At the ML-r2SCAN+rVV10 with HSE06 band edges level, Bi(0001) on ZrO2(101) (tetragonal zirconia structure) shows an n-SBH of 1.68 eV.
At the ML-r2SCAN+rVV10 with HSE06 band edges level, zinc(0001)/lanthanum oxyorthosilicate (−101) shows an n-SBH of 2.67 eV.
At the ML-r2SCAN+rVV10 with HSE06 band edges level, platinum(111)/cuprous oxide (111) shows an n-SBH of 1.19 eV.
According to ML-r2SCAN+rVV10 with HSE06 band edges, aluminum(111)/zinc oxide (11−20) has an n-SBH of -0.31 eV.
At the ML-r2SCAN+rVV10 with HSE06 band edges level, nickel(001)/zinc metatitanate (10−14) shows an n-SBH of 1.45 eV.
According to ML-r2SCAN+rVV10 with HSE06 band edges, thallium(0001)/potassium chloride (110) has an n-SBH of 2.48 eV.
At the ML-r2SCAN+rVV10 with HSE06 band edges level, bismuth(0001)/antimony trioxide (100) shows an n-SBH of 1.35 eV.
According to ML-r2SCAN+rVV10 with HSE06 band edges, Pd(111) on LiAlO2(100) (γ-LiAlO2 structure) has an n-SBH of 2.93 eV.
According to ML-r2SCAN+rVV10 with HSE06 band edges, CuAu(101)/Sr-terminated strontium hafnate (101) has an n-SBH of 2.98 eV.
At the ML-r2SCAN+rVV10 with HSE06 band edges level, barium(110)/K-terminated potassium magnesium fluoride (001) shows an n-SBH of 1.89 eV.
At the ML-r2SCAN+rVV10 with HSE06 band edges level, tin(100)/calcium carbonate (10−14) shows an n-SBH of 3.68 eV.
According to ML-r2SCAN+rVV10 with HSE06 band edges, nickel(111)/zinc oxide (10−10) has an n-SBH of 0.28 eV.
At the ML-r2SCAN+rVV10 with HSE06 band edges level, platinum(001)/lithium metasilicate (100) shows an n-SBH of 3.98 eV.
According to ML-r2SCAN+rVV10 with HSE06 band edges, ruthenium(0001)/Mg-terminated potassium magnesium fluoride (001) has an n-SBH of 4.68 eV.
At the ML-r2SCAN+rVV10 with HSE06 band edges level, iron(110)/La-terminated lanthanum oxyorthosilicate (010) shows an n-SBH of 2.15 eV.
At the ML-r2SCAN+rVV10 with HSE06 band edges level, RuAl(110) on LiCl(110) (rock salt structure) shows an n-SBH of 3.60 eV.
According to ML-r2SCAN+rVV10 with HSE06 band edges, K(110) on LiCl(110) (rock salt structure) has an n-SBH of 1.83 eV.
According to ML-r2SCAN+rVV10 with HSE06 band edges, gold(111)/magnesium fluoride (100) has an n-SBH of 3.25 eV.
According to ML-r2SCAN+rVV10 with HSE06 band edges, copper(111)/lithium tantalate (10−10) has an n-SBH of 1.46 eV.
At the ML-r2SCAN+rVV10 with HSE06 band edges level, iron(110)/lithium tantalate (11−20) shows an n-SBH of 1.28 eV.
At the ML-r2SCAN+rVV10 with HSE06 band edges level, osmium(0001)/lanthanum scandate (010) shows an n-SBH of 3.13 eV.
According to ML-r2SCAN+rVV10 with HSE06 band edges, rhodium(111)/yttrium orthosilicate (001) has an n-SBH of 3.71 eV.
According to ML-r2SCAN+rVV10 with HSE06 band edges, cobalt aluminide (110)/strontium hafnate (001) has an n-SBH of 2.00 eV.
At the ML-r2SCAN+rVV10 with HSE06 band edges level, CuPd(110)/calcium titanate (001) shows an n-SBH of 0.56 eV.
According to ML-r2SCAN+rVV10 with HSE06 band edges, cobalt(0001)/α-cristobalite-structured silica(101) has an n-SBH of 3.91 eV.
At the ML-r2SCAN+rVV10 with HSE06 band edges level, CuPd(110) on Si-ended La2SiO5(010) (X1 oxyorthosilicate structure) shows an n-SBH of 2.69 eV.
At the ML-r2SCAN+rVV10 with HSE06 band edges level, Ag(111) on YF3(010) (β-YF3 structure) shows an n-SBH of 3.78 eV.
According to ML-r2SCAN+rVV10 with HSE06 band edges, cobalt(0001)/Zr-terminated strontium zirconate (101) has an n-SBH of 2.15 eV.
At the ML-r2SCAN+rVV10 with HSE06 band edges level, CuPd(110)/yttrium phosphate (100) shows an n-SBH of 4.00 eV.
At the ML-r2SCAN+rVV10 with HSE06 band edges level, copper(001)/magnesium aluminate (001) shows an n-SBH of 3.08 eV.
At the ML-r2SCAN+rVV10 with HSE06 band edges level, CoAl(110) on SrF2(110) (fluorite structure) shows an n-SBH of 3.42 eV.
At the ML-r2SCAN+rVV10 with HSE06 band edges level, In(101) on Al2O3(01−12) (corundum structure) shows an n-SBH of 3.66 eV.